Estimated by a model fitted to DFT

When Cmcm TiSi2(010) on Fd-3m MgSc2S4(100) is calculated with ML-r2SCAN+rVV10 (remark: this method failed a lab check: work of separation), the W_sep is 1.2 J/m2.
When tetragonal NbRu(101)/hexagonal MgB2(0001) is calculated with ML-r2SCAN+rVV10, the W_sep is 5.5 J/m2.
We ran ML-r2SCAN+rVV10 on hexagonal V2AlC(0001)/full-Heusler Co2MnSn(111) and found that its W_sep is 5.2 J/m2.
When cubic PtSn2(110)/α-BaCu2Se2(001) is calculated with ML-r2SCAN+rVV10 (remark: this method failed a lab check: work of separation), the W_sep is 1.3 J/m2.
We ran ML-r2SCAN+rVV10 on F-43m ZnS(111)B on R-3 YI3(0001) and found that its W_sep is 0.3 J/m2.
When I4/m Ti4O5(001) on R32 Ni3Se2(10-11) is calculated with ML-r2SCAN+rVV10, the W_sep is 1.6 J/m2.
We ran ML-r2SCAN+rVV10 on I4/mmm In(101) on Pm-3m Ti3AlC(100) and found that its W_sep is 2.2 J/m2.
We ran ML-r2SCAN+rVV10 on R-3m CaCN2(01-12) on Pa-3 ZnSe2(110) and found that its W_sep is 0.5 J/m2.